# Approximate values from a learned model

compound	space group	functional	reflectance (550 nm) [%]
TiIrPd	P3m1	ML-r²SCAN	57.0
Fe5Ga4Al	P4/mmm	ML-r²SCAN	49.4
LaPd5As2	Immm	ML-r²SCAN	45.2
Ti3Ag3Ge2Ta	P-62m	ML-r²SCAN	50.2